Calculated results with some random noise added

wurtzite BeO, interstitial W atom [+2], unpaired electrons: 2; approximate r2SCAN; activation energy for migration (within the (0 0 1) plane) 1.74 eV
m-ZrO2, La on Zr's site next to N on O's site; approximate HSE06; binding energy of the +1 complex 1.13 eV
wurtzite GaN in P63mc, Al_Ga-Fe_Ga pair; approximate HSE06; E(0/-1) − E_VBM 2.74 eV
polar orthorhombic HfO2, tantalum replacing a hafnium atom next to an extra, interstitial hydrogen atom; approximate HSE06; binding energy of the pair in charge state -3 0.36 eV
InGaZnO4 in P2/m, Hf on In's site next to a vacancy of In, an ordered alloy; approximate HSE06 (remark: Hf_In–v_In can rearrange into a lower defect; the host may rearrange around v_In(0)); neutral binding energy 2.59 eV
α-Al2O3, magnesium substituting for aluminum beside lanthanum replacing an aluminum atom; approximate HSE06; transition level above valence band (0/-1) 1.71 eV
3C-SiC in F-43m, first-neighbour pair formed by one H atom in an interstitial position and O occupying one C site; approximate HSE06; complex binding energy with E_F at mid-gap 0.66 eV
bixbyite Y2O3, nearest-neighbor pair of an oxygen vacancy and a germanium atom occupying an yttrium site; approximate HSE06; charge transition level (-2/-3) below the conduction band minimum 0.59 eV
Ge in Fd-3m, O interstitial in charge state 0, diamond-cubic; approximate r2SCAN (remark: At the highest saddle the closed shell isn't the lowest electronic state); long-range migration barrier (in all three dimensions) 2.44 eV
β-Si3N4, B on Si's site next to Hf on Si's site; approximate HSE06; transition level above valence band (0/-1) 0.99 eV
fluorite CaF2, He in interstitial configuration, q = 0; approximate HSE06; rate-limiting migration barrier (in all three dimensions) 1.61 eV
bulk 2H-WS2, S vacancy; approximate HSE06; 0/-1 charge-state transition energy above the VBM 1.37 eV
wurtzite ZnO in P63mc, nearest-neighbour pair of an empty O lattice site and the V_Zn defect; approximate HSE06 (remark: at or just beyond a band edge in HSE06); transition level below conduction band (0/-2) 0.11 eV
HfZrO4 in Pc, complex of Ga in place of one Hf atom and a Si_Hf substitution, an ordered alloy; approximate HSE06 (remark: the host may rearrange around Ga_Hf–Si_Hf(+2); the host may rearrange around Ga_Hf(+1)); binding energy of the pair in charge state +2 0.34 eV
α-quartz SiO2, mobile interstitial Ge in the +2 charge state; approximate HSE06; rate-limiting migration barrier (along [0 0 1]) 0.06 eV
zinc-blende BAs, Au_int [-1]; approximate r2SCAN; migration barrier (within the (1 1 -1) plane) 1.61 eV